{"compound": "trigonal IrPd7In2Sb6", "space_group": "P-3m1, no. 164", "system": "(10-10) facet", "method": "an ML model of the study of adsorption in HSE06+D4 (starting from r2SCAN+rVV10's structures)", "ΔE_H* (HSE06+D4) [eV]": -0.54}
{"compound": "monoclinic Ag2Ni2Mg3FePt2(PO4)6", "space_group": "C2, no. 5", "method": "ML-r2SCAN+U", "bulk modulus B [GPa]": 123}
{"compound": "amorphous In7Se20Te73", "method": "ML-r2SCAN+rVV10", "remark": "a learned potential made the glass", "energy of formation from the elements [eV/atom]": 0.02}
{"compound": "amorphous Si0.79Ti0.21OxNy (N/(N+O) = 0.32)", "method": "an ML model of a learned potential", "density [g/cm3]": 2.78}
{"compound": "monoclinic ZnP2", "space_group": "P21/c, no. 14", "system": "Se-for-P substitution", "method": "ML-r2SCAN with HSE06 band edges", "remark": "further charges may be stable", "acceptor level (0/-1) above Ev [eV]": 1.09}
{"compound": "triclinic Ga24Al7SbN32", "space_group": "P1, no. 1", "system": "(1-10) facet", "method": "ML-r2SCAN", "E_surf [J/m²]": 1.63}
{"compound": "tetragonal BaLa2PdO5", "space_group": "P4/mbm, no. 127", "system": "N-for-O substitution", "method": "ML-HSE06", "remark": "further charges may be stable", "acceptor level (0/-1) above Ev [eV]": 1.68}
{"compound": "rhombohedral Mg4Ag2Ga", "space_group": "R-3m, no. 166", "system": "(01-12) facet", "method": "ML-r2SCAN", "H2O adsorption energy (r2SCAN) [eV]": -0.76}
{"compound": "monoclinic Dy2ScAlSe6", "space_group": "P21/c, no. 14", "method": "ML-r2SCAN", "high-frequency dielectric constant ε∞ (r2SCAN)": 8.3}
{"compound": "amorphous Si0.56C0.29N0.15 (mass density 2.590 g cm⁻³)", "method": "ML-r2SCAN+rVV10", "remark": "a learned potential made the glass", "Young's modulus E [GPa]": 203}
{"compound": "AlFeBi2O6", "space_group": "P-3m1", "system": "O vacancy", "method": "ML-HSE06", "remark": "further charges may be stable", "donor level (+1/0) above Ev [eV]": 2.32}
{"compound": "YCrMnSi2", "space_group": "I-4m2", "method": "ML-r2SCAN", "estimated band-gap energy [eV]": 0.00}
{"compound": "triclinic InTa2O6", "space_group": "P-1, no. 2", "system": "(110) facet, from the bulk band edges", "method": "ML-HSE06", "E_vac − E_VBM [eV]": 6.47}
{"compound": "tetragonal ordered ZnTe0.5Se0.5", "space_group": "P-4m2, no. 115", "system": "Bi-for-Te substitution", "method": "ML-HSE06", "remark": "further charges may be stable", "acceptor level (0/-1) above Ev [eV]": 0.69}
{"compound": "orthorhombic CaGeO3", "space_group": "Amm2, no. 38", "system": "H at an interstitial site", "method": "an ML model of the study of a defect (r2SCAN, against HSE06's band edges, with one trapped carrier's self-interaction removed)", "remark": "further charges may be stable", "defect formation enthalpy at mid-gap EF under the growth conditions most favourable to the defect [eV]": 0.15}
{"compound": "tetragonal Ge3C2O2", "space_group": "P42/nmc, no. 137", "method": "ML-r2SCAN+D4", "mean κ_lat at 300 K with no phonon–isotope scattering (r2SCAN phonon BTE) [W m⁻¹ K⁻¹]": 68}